Formula & Symmetry & Case & Method & Remark & Result \\
\hline
Cs3BiO4 & P-1 & at 300 K & ML-r2SCAN & - & phonon thermal conductivity of the isotopically pure crystal 0.59 W/mK \\
F-doped Cu at 500 K & - & - & ML-r2SCAN & - & ΔG_seg at grain boundaries -0.97 eV \\
tetragonal KScSb4 (potassium scandium antimonide) & #131 & - & ML-r2SCAN+rVV10 & - & shear modulus of elasticity 16.8 GPa \\
hexagonal Ca5Ti3O12 (calcium titanium oxide) & #189 & point defect V_Ca (q = 0), in the calcium-rich limit & ML-r2SCAN & - & defect formation enthalpy ΔH_f 8.50 eV \\
tetragonal La2Zn4InSi3 (lanthanum zinc indium silicide) & #115 & (112) surface plane & ML-r2SCAN & - & r2SCAN-calculated adsorption energy E_ads for H2O -0.79 eV \\
tetragonal Fe-Ga compound Fe8Ga & #139 & (110) surface plane & ML-r2SCAN & - & r²SCAN ΔE_ads(F) -1.18 eV \\
hexagonal Zn2Ti4H3 (zinc titanium hydride) & #187 & - & ML-r2SCAN & - & E_f -0.34 eV/atom \\
orthorhombic O1 P3 Sr3 Ta1 & #62 & - & ML-r2SCAN+rVV10 & - & isotropic average of the lattice thermal conductivity tensor at room temperature without isotopic disorder (phonon Boltzmann equation, r2SCAN meta-GGA) 4.3 W/mK \\
single-layer HfS2 supported on PdBi2 & - & - & ML-r2SCAN+rVV10 & - & energy per unit area to separate the interface into unrelaxed slabs 0.41 J m⁻² \\
FeTiSbO6 & P-31c & - & ML-r2SCAN+U & without LO-TO splitting & highest-frequency Γ mode without LO–TO splitting 733 cm⁻¹ \\
a-Ge0.49Sb0.27Te0.24 & - & - & ML-r2SCAN & a learned potential made the glass & static dielectric constant 32.3 \\
amorphous Mg70Si30 oxide & - & - & ML-r2SCAN & a learned potential made the glass & predicted band gap including tail states 3.97 eV \\